Machine-learning estimates for known or invented materials:

ML-HSE gives CaHf3Ge2N2 (P63/mmc, no. 194) a predicted band gap of 0.00 eV.
ML-r²SCAN predicts that Ca6Sc2TiPt10 (Pbam, no. 55) has a plasma frequency of 3.75 eV.
ML-HSE predicts that Cu8Zn3VSn4Te8Se8 (C2) has a predicted band gap of 0.53 eV.
ML-r²SCAN+U and HSE06 gives CaP3O5 (P21/m) an electronic permittivity of 3.34.
ML-r²SCAN gives the (11-20) surface of Nd2O2(CN2) (P-3m1, no. 164) (from the bulk band edges) (remark: 4f levels left out) an ionization energy of 5.06 eV.
ML-r²SCAN gives YAuOSe (P4/nmm, no. 129) (remark: without LO-TO splitting) a highest zone-center phonon frequency of 496 cm-1.
ML-r²SCAN+rVV10 gives a two-layer TaOsS4 slab (remark: this method failed a lab check) a work of separation of 0.362 J/m².
ML-HSE gives Rb2PaF6 (P42/mnm, no. 136) an electronic permittivity of 1.98.
ML-r²SCAN+rVV10 with HSE06 band edges predicts that P4/nmm WO3(001) on I-4 Cu2ZnSnS4(001), fit 3 has a valence offset (film less substrate) of -1.72 eV.
ML-r²SCAN and r²SCAN+rVV10 gives HgGa2Se2Te2 (C2) an electronic permittivity of 9.0.
ML-r²SCAN gives TaNb3Sn2C2 (P3m1) a shear modulus of 80 GPa.
ML-HSE predicts that CuZnF6 (P-31c, no. 163) has a predicted band gap of 0.43 eV.